Surrogate-model predictions for known or invented materials (not first-principles results)

## rhombohedral La15MgTi14Zn9 (R3, no. 146)
ML-r²SCAN results
predicted E_g: 0.00 eV

## AlN(000-1) covered by NiSb2
ML-r²SCAN with HSE06 band edges results
remark: this method failed a lab check
n-type Schottky barrier: 3.09 eV

## non-crystalline Sc2O3–SiO2 (73.9 mol% Sc2O3, 26.1 mol% SiO2)
ML-r²SCAN with HSE06's shift results
remark: a learned potential made the glass; this method failed a lab check
predicted Tauc gap: 5.57 eV

## AlF3(0001) (R-3c) on Cu(111) (Fm-3m)
ML-r²SCAN+rVV10 results
remark: this method failed a lab check
work of separation (WoS): 0.89 J/m2

## MgTe(10-10) (P63mc) on CaAl2O4(101) (Pbcn)
ML-r²SCAN+rVV10 results
remark: this method failed a lab check
work of separation (WoS): 0.92 J/m2

## Sb3TeBr4Cl3 (P3m1)
ML-HSE06 results
predicted E_g: 2.40 eV

## BaSrSnPbO8 (P21)
ML-GW (G₀W₀@r²SCAN) results
predicted E_g: 3.22 eV

## orthorhombic InLa2 (Pnma, no. 62), neutral indium monovacancy (VIn), in the indium-rich limit
ML-r²SCAN+rVV10 results
formation energy E_f: 2.39 eV

## monoclinic Ca3Cu6Mg2S8Sr (C2/c, no. 15)
ML-r²SCAN and r²SCAN+rVV10 results
high-frequency dielectric constant: 6.65

## orthorhombic GaMo3O14VZn (Pmma, no. 51)
ML-r²SCAN+U results
remark: without LO-TO splitting
maximum zone-center phonon frequency (no LO-TO splitting): 1056 cm-1

## ZrGe on AlN(10-10)
ML-r²SCAN with HSE06 band edges results
remark: this method failed a lab check
n-type Schottky barrier: 2.35 eV

## orthorhombic Ca5Pd13Sb9Si2Sr6 (Pmm2, no. 25)
ML-r²SCAN results
incompressibility: 70 GPa